Machine-learning estimates, not calculations

estimated HSE06 run on HfO2 [Pca21], Lu on Hf's site next to Nb on Hf's site finished: binding energy (positive if they attract) (Lu_Hf(-1) + Nb_Hf(-1) → Lu_Hf–Nb_Hf(-2)) = -0.11 eV